Machine-learning estimates, not calculations

Crystal & Case & Method & Result \\
\hline
β-Ga2O3 & Li at an interstitial site as a nearest neighbour of Hf on the Ga sublattice & estimated HSE06 & pair binding energy at total charge +2 -0.39 eV \\
α-quartz SiO2 & extra, interstitial sodium atom beside silicon substituting for oxygen & ML-estimated HSE06 & stabilization energy of the pair in Si_O(+2) + Na_i(+1) → Si_O–Na_i(+3) -1.25 eV \\
wurtzite GaN & Sn replacing a Ga atom paired with a Na_i interstitial & ML-estimated HSE06 & charge-neutral pair binding energy -0.21 eV \\
silicon & nearest-neighbor pair of a Li interstitial and Pd substituting for Si & estimated HSE06 & binding energy (positive if they attract) (Pd_Si(-1) + Li_i(+1) + e⁻ → Pd_Si–Li_i(-1)) 0.9 eV \\